Ga2PtP (P4/mmm) by ML-DFT (r2SCAN) -> minimum unscreened plasma frequency 5.9 eV
Y2Sc2Ti2Co13Ni2 (P4/mbm, tetragonal) by ML-DFT (r2SCAN) -> minimum unscreened plasma frequency 2.2 eV
Y6Ru2Bi (Cc, monoclinic) by ML-DFT (r2SCAN) -> minimum unscreened plasma frequency 1.2 eV
Ba6Ca15Pt12W2 (Cmcm, orthorhombic) by ML-DFT (r2SCAN) -> minimum unscreened plasma frequency 1.2 eV
Sc2Ga3Ru (P4/mmm, tetragonal) by ML-DFT (r2SCAN) -> minimum unscreened plasma frequency 3.5 eV
Ca2AuLi6 (P-3m1, trigonal) by ML-DFT (r2SCAN) -> minimum unscreened plasma frequency 4.3 eV
Y6F2Cu (Immm, orthorhombic) by ML-DFT (r2SCAN) -> minimum unscreened plasma frequency 1.3 eV
PtOGe (P4/nmm) by ML-DFT (r2SCAN) -> minimum unscreened plasma frequency 1.3 eV